crystal  symmetry  case  method  result
Na$_2$GdZn$_2$CdF$_{11}$  Imma, orthorhombic  -  ML-r²SCAN shifted to the HSE06 gap  refractive index at 589 nm 1.47
Cs$_2$K$_2$Mg$_4$TeWO$_{12}$  C2/m, monoclinic  -  ML-r²SCAN shifted to the HSE06 gap  efficiency of an ideal solar cell 0.5 μm thick by direct absorption 0.0 %
N$_{18}$H$_{18}$Sb$_2$Br$_6$S$_4$  P$\bar{1}$, triclinic  -  ML-r²SCAN+rVV10  hydrostatic bulk modulus 19 GPa
Ca2Sn2Bi  P4/mbm  -  ML-r²SCAN+rVV10  reflectance (dip in reflectance) 49.7 %
Sr$_2$Ca$_3$Nb$_6$V$_4$O$_{30}$  P3m1, trigonal  -  ML-r2SCAN meta-GGA  hole polaron binding 419 meV
La$_2$AlTlSe$_6$  Ama2, orthorhombic  -  ML-r²SCAN + spin-orbit coupling  valence spin splitting coefficient α 0.1848 eV Å
Zn$_3$Al$_2$Se$_6$  R3, rhombohedral  -  ML-r²SCAN shifted to the HSE06 gap  onset of direct absorption at 10 per μm 3.99 eV
Li2Ge3Br8  C2/m  -  ML-r²SCAN+rVV10  distance to the next valence band 0.117 eV
Sc$_5$Pt$_3$  I4/mcm, tetragonal  -  ML-r2SCAN meta-GGA  resistivity times mean free path 24.7 ×10⁻¹⁶ Ω m²
Ba$_4$Ca$_{16}$Te$_5$S$_{15}$  P$\bar{3}$, trigonal  -  ML-r²SCAN+rVV10  distance to the next conduction band 0.15 eV
Fe$_5$IrPd$_2$  I4/mmm, tetragonal  -  ML-r2SCAN meta-GGA  Young's modulus 158 GPa
LaYZr12RuRh2  I4/mmm  -  ML-r2SCAN meta-GGA  interband ε2 (3 eV) 14.8
NiMn$_2$F$_6$  Pnnm, orthorhombic  -  ML-r²SCAN+U  predicted least direct gap 3.73 eV
Zr$_8$NIn$_2$  C2/m, monoclinic  -  ML-r2SCAN meta-GGA  lowest plasmon 15.3 eV
Be(ClO3)2  P21  -  ML-r2SCAN meta-GGA  Debye temperature of the mean phonon frequency 946 K
SrHf$_4$Te$_8$  C2/m, monoclinic  -  ML-r²SCAN+rVV10  states at Fermi level 0.376 per eV per atom
copper tantalum sulfide  P$\bar{4}$3m, cubic  at 300 K  ML-r2SCAN meta-GGA  frequency below which heat is carried (90%) 69.8 cm-1
Mg(10$\bar{1}$1) on a Rb$_2$PbCl$_6$(111) substrate  -  -  ML-r²SCAN+rVV10  interface dipole -1.50 eV
MnGe$_2$Te$_2$As$_2$P$_2$  P4/n, tetragonal  -  ML-r²SCAN+rVV10  states at Fermi level 0.176 per eV per atom
HfZrBeZnF$_{12}$  Fm$\bar{3}$m, cubic  -  ML-r²SCAN+U shifted to the HSE06 gap  direct absorption at 589 nm 0.0 per μm
K$_3$Mn$_{21}$Fe$_3$O$_{46}$  I$\bar{4}$, tetragonal  -  ML-r²SCAN+U and HSE06  size of hydrostatic d 0.11 pC/N
Y3In3Hf8  P21  -  ML-r2SCAN meta-GGA  permittivity at 633 nm (ε1) -0.2
MgTcO$_3$  R3c, rhombohedral  -  ML-r²SCAN, of the electrons alone, at long wavelengths  refractive index 2.60
ThPaSbTe  Im-3m  -  ML-r2SCAN meta-GGA  interband ε2 (1 eV) 18.7
HoNiSn  P-62m  -  ML-r2SCAN meta-GGA  highest plasma frequency 4.13 eV
ZnAu2F8  P4/mcc  -  ML-r2SCAN meta-GGA  electron polaron binding 148 meV
Mg$_{15}$Sc$_2$ZnMo$_2$O$_{22}$  P$\bar{1}$, triclinic  -  ML-r2SCAN meta-GGA  predicted least direct gap 2.20 eV
Mg3Ag4Al  I4/mmm  -  ML-r2SCAN meta-GGA  volume 17.5 Å³ per atom
AgNb$_3$O$_8$  Cm, monoclinic  -  ML-r2SCAN meta-GGA  refractive index 2.27
Mo$_5$NiSe$_4$  P4/mmm, tetragonal  -  ML-r2SCAN meta-GGA  formation energy with spin-orbit coupling -0.26 eV/atom
CdSiF$_6$  R$\bar{3}$, rhombohedral  -  ML-r²SCAN + spin-orbit coupling  valence spin splitting 0.00 meV
V$_2$PGe$_2$  P4/mbm, tetragonal  -  ML-r2SCAN meta-GGA  permittivity at 633 nm (ε2) 21.9